Estimates for ideal, clean interfaces

surrogate r2SCAN+rVV10 gives hexagonal Pt$_{2}$Si$_{3}$ (0001) covered by cubic Au (110) an interfacial work of separation of 2.26 J m-2. surrogate r2SCAN+rVV10 predicts that cubic VN (100) covered by tetragonal Y$_{2}$BiO$_{2}$ (101) has an interfacial work of separation of 0.99 J m-2. surrogate r2SCAN+rVV10 predicts that LaAlO$_{3}$ (10$\bar{1}$0) with a Fe (110) overlayer (remark: this method failed a lab check: a work of adhesion's change between two substrates) has an interfacial work of separation of 1.27 J m-2. surrogate r2SCAN+rVV10 predicts that tetragonal ZnSnSb$_{2}$ (110) covered by tetragonal OsAl$_{2}$ (101) has an interfacial work of separation of 2 J m-2. surrogate r2SCAN+rVV10 predicts that rhombohedral KNdTe$_{2}$ (10$\bar{1}$4) covered by monoclinic TaAs$_{2}$ (20$\bar{1}$) (remark: this method failed a lab check: work of separation) has an interfacial work of separation of 0.69 J m-2. surrogate r2SCAN+rVV10 predicts that hexagonal LiO (10$\bar{1}$2) covered by tetragonal WSi$_{2}$ (001) (remark: this method failed a lab check: work of separation) has an interfacial work of separation of 6.55 J m-2. surrogate r2SCAN+rVV10 gives Pmn21 TaIrTe4(001) on Pmn21 AgCu2PS4(010) (remark: this method failed a lab check: work of separation) an interfacial work of separation of 0.37 J m-2. surrogate r2SCAN+rVV10 gives Pm-3m ScAl3(110) on F-43m NiMnSb(110) an interfacial work of separation of 2.87 J m-2.